Estimates, from a fitted model

# ML-estimated refractive index n; ML-estimated bulk modulus [gigapascals]; ML-estimated shear modulus μ [GPa]; ML-estimated static relative permittivity
(NH4)2TeBr6: 1.99 11.7 5.5 6.5
Pt0.98Hf0.02F4: 1.79 31.7 16.7 4.57
LiAg(SN)2: 2.25 21.9 11.0 8.3
LaP5O14: 1.60 54 28.3 6.3
Te3Ag6W5O27: 2.19 78 28.6 16.4
Rb2Ni2(SeO4)3: 1.68 36.9 23.3 6.5
CuGa0.98In0.02S2: 2.64 90 36.4 9.1
Ni3GeO2(VO4)2: 2.11 134 64 8.7